formula	functional	remark	work of separation [J/m²]
InBi(001) on TiC(100)	ML-r²SCAN+rVV10	this method failed a lab check	0.68
Fm-3m TiC(100) on F-43m CuI(110)	ML-r²SCAN+rVV10	this method failed a lab check	0.61
ScAl3N4(010) [wurtzite (11-20)] on InGaAs2(100) [zincblende (110)]	ML-r²SCAN+rVV10	this method failed a lab check	0.96
VH2(110) on NaInSe2(11-20)	ML-r²SCAN+rVV10	this method failed a lab check	1.21
SiTe2(10-10) on GeSe(001)	ML-r²SCAN+rVV10	this method failed a lab check	0.26
rhombohedral Ga2O3(0001) on rhombohedral InSe(0001)	ML-r²SCAN+rVV10	this method failed a lab check	0.40
CaSe(100) on AlAs(111)B	ML-r²SCAN+rVV10	this method failed a lab check	0.87
As(0001) on MgGeP2(001)	ML-r²SCAN+rVV10	this method failed a lab check	0.70
NbAs(001) on CuAlS2(101)	ML-r²SCAN+rVV10	this method failed a lab check	2.25
Fm-3m AgBr(110) on Ia-3 Y2O3(110)	ML-r²SCAN+rVV10	this method failed a lab check	1.05
CuAlS2(101) on cubic La2O3(110)	ML-r²SCAN+rVV10	this method failed a lab check	1.32
Si(110) on Si(110), fit 3	ML-r²SCAN+rVV10	this method failed a lab check	3.70
P4/nmm LaOBr(001) on Pm-3m ScPt3(100)	ML-r²SCAN+rVV10	this method failed a lab check	0.88
CaMg2Sb2(0001) on ZnGa2O4(111)	ML-r²SCAN+rVV10	this method failed a lab check	2.55
Nb5Te4(100) on hexagonal MoS2(0001)	ML-r²SCAN+rVV10	this method failed a lab check	0.18
RbAgO(100) on BeO(0001)A	ML-r²SCAN+rVV10	this method failed a lab check	1.16